rhombohedral YOF(01-12) grown on hexagonal MoS2(0001) | ML-r2SCAN+rVV10 with HSE06 band edges | conduction offset (film less substrate): 3.51 eV
Mg3Ir3O4(BO3)2 in P1 | ML-r2SCAN+U | distance to the next valence band of its spin: 0.126 eV
BiHfAsO6 in P-31c | ML-r2SCAN | Young's modulus: 186 GPa
Ca3C3Se in P1, for T = 300 K | ML-r2SCAN | median lifetime (heat carriers): 4.5 ps